Rough figures, taken from calculations and perturbed at random

| Compound | Case | Method | Remark | Result |
|---|---|---|---|---|
| wurtzite AlN | substitutional Sc on the Al site as a nearest neighbour of Y occupying one Al site | approximate HSE06 | - | binding energy (positive if they attract) (between neutral defects) 0.11 eV |
| baddeleyite-type HfO2 | nearest-neighbour configuration of substitutional C on the O site and one Sn atom in place of a host Hf atom | approximate HSE06 | some electrons of C_O–Sn_Hf(-4) may be the host's own | defect-pair binding energy for C_O(-2) + Sn_Hf(-2) → C_O–Sn_Hf(-4) -1.31 eV |
| Hf0.5Zr0.5O2 in hafnia's polar orthorhombic form, with Hf and Zr in alternate (001) planes | La_Zr-W_Hf complex | approximate HSE06 | - | transition level for -1/-2 relative to the VBM 4.63 eV |
| α-Al2O3 | one Hf atom in place of a host Al atom immediately neighbouring Hf at a site normally held by Al | approximate HSE06 | - | thermodynamic charge transition level (0/-1) from the valence band 7.02 eV |